Estimated by a model fitted to DFT

tetragonal Ta$_2$Si (101)/bcc Cr (110) | estimated r2SCAN+rVV10 | work of separation: 4.08 J/m²
cubic ScPt$_3$ (100)/hexagonal MoC (10$\bar{1}$1) | estimated r2SCAN+rVV10 | work of separation: 4.13 J/m²
orthorhombic PtGe$_2$ (101)/rhombohedral AgScO$_2$ (01$\bar{1}$2) | estimated r2SCAN+rVV10 (remark: this method failed a lab check: work of separation) | work of separation: 1.13 J/m²
tetragonal MoSi$_2$ (001)/post-perovskite CaPtO$_3$ (011) | estimated r2SCAN+rVV10 (remark: this method failed a lab check: work of separation) | work of separation: 4.22 J/m²
tetragonal Ba$_2$Nb$_5$O$_9$ (001)/hexagonal Pt$_2$B (10$\bar{1}$0) | estimated r2SCAN+rVV10 | work of separation: 1.89 J/m²
cubic RbBr (100)/hexagonal AlN (10$\bar{1}$0) | estimated r2SCAN+rVV10 | work of separation: 0.82 J/m²
Ti(0001) on V2C(110) (ζ-Fe2N structure) | estimated r2SCAN+rVV10 (remark: this method has passed no lab check, and failed one on pairs that react) | work of separation: 4.89 J/m²
Fm-3m AcH2(111) on Fd-3m ZrW2(111) | estimated r2SCAN+rVV10 | work of separation: 2.49 J/m²
tetragonal TaO$_2$ (110)/tetragonal Sn (110) | estimated r2SCAN+rVV10 | work of separation: 1.05 J/m²
tetragonal Ca$_4$As$_2$O (001)/tetragonal HgCdTe$_2$ (100) [zincblende (110)] | estimated r2SCAN+rVV10 | work of separation: 0.71 J/m²
F-43m GaAs(110) on Pnma K2SO4(100) | estimated r2SCAN+rVV10 | work of separation: 0.27 J/m²
cubic ScS (100)/chalcopyrite AgGaTe$_2$ (110) | estimated r2SCAN+rVV10 (remark: this method failed a lab check: work of separation) | work of separation: 0.7 J/m²